Values estimated by a neural network for known or invented materials:

compound & symmetry & system & theory & remark & result \\
\hline
Mg$_3$Sr$_3$AuIn$_2$ & P$\bar{6}$2m, no. 189 & - & ML-r2SCAN meta-GGA & - & plasma frequency 3.55 eV \\
Ti$_3$Pd$_5$/GaN(10$\bar{1}$0) & - & - & ML-r2SCAN meta-GGA & - & interface energy per unit area 0.45 J/m^2 \\
Mg$_3$MoN$_4$ & Pmn2$_1$, no. 31 & Mo-on-Mg antisite & ML-r²SCAN with HSE06 band edges & further charges may be stable & ε(0/−) − E$_v$ 3.72 eV \\
Y3AlN & Cmcm & (041) surface & an ML model of the study of adsorption in HSE06 (starting from r²SCAN's structures) & - & HSE06 ΔE$_{ads}$(H) -1.26 eV \\
TlSrAlO$_4$ & I4$_1$/acd, no. 142 & - & ML-r2SCAN meta-GGA & - & bulk modulus K 128 GPa \\
Ba$_2$BiPuO$_6$ & C2/m, no. 12 & (100) facet & ML-RPBE & - & ΔE_O (RPBE) 2.18 eV \\
Sr$_2$LaAg$_4$Sb$_3$ & P$\bar{4}$m2, no. 115 & - & ML-r2SCAN meta-GGA & - & plasma frequency 1.86 eV \\
Ba$_3$Nb$_2$O$_2$(PO$_4$)$_4$ & P$\bar{1}$, no. 2 & K on the Ba site & ML-r²SCAN with HSE06 band edges & further charges may be stable & ε(0/−) − E$_v$ 1.51 eV \\
CsCe$_2$(PO$_4$)$_3$ & R$\bar{3}$c, no. 167 & - & ML-r2SCAN meta-GGA & - & predicted energy band gap 1.90 eV \\
Pt$_3$Sc & Pm$\bar{3}$m, no. 221 & (221) facet & ML-r2SCAN meta-GGA & - & surface energy 2.14 J/m^2 \\
amorphous 63ZrO$_2$–37SiO$_2$ (mol%) & - & - & ML-r²SCAN+rVV10 & a learned potential made the glass & formation energy -3.37 eV atom⁻¹ \\
MoGeAs & Cm, no. 8 & - & ML-r2SCAN meta-GGA & - & shear modulus G 105 GPa \\